Estimates for ideal, clean interfaces

## orthorhombic LaRh(001)/orthorhombic ScAlN2(100) [wurtzite (11-20)]
surrogate r2SCAN+rVV10 results
remark: this method failed a lab check: work of separation
work of separation: 1.9 J/m²

## bct In(110)/high-temperature BaSiO3(001)
surrogate r2SCAN+rVV10 results
remark: this method failed a lab check: work of separation
work of separation: 0.54 J/m²

## Cmcm ScSi(010) on P-43m Cu3NbSe4(110)
surrogate r2SCAN+rVV10 results
remark: this method failed a lab check: work of separation
work of separation: 1.26 J/m²

## monoclinic CuAl(11-2)/tetragonal InGaSb2(112) [zincblende (110)]
surrogate r2SCAN+rVV10 results
remark: this method failed a lab check: work of separation
work of separation: 1.27 J/m²

## C49 ZrSi2(001)/hexagonal PdTe(0001)
surrogate r2SCAN+rVV10 results
work of separation: 2.63 J/m²

## tetragonal MoO2(100)/face-centered cubic Al(110)
surrogate r2SCAN+rVV10 results
work of separation: 1.83 J/m²

## cubic TaN(100)/rhombohedral AlF3(01-12)
surrogate r2SCAN+rVV10 results
remark: this method failed a lab check: work of separation
work of separation: 0.71 J/m²

## Au(001) on Ti-ended Ti5Si3(10−11) (Mn5Si3 structure)
surrogate r2SCAN+rVV10 results
remark: this method has passed no lab check, and failed one on pairs that react
work of separation: 3.66 J/m²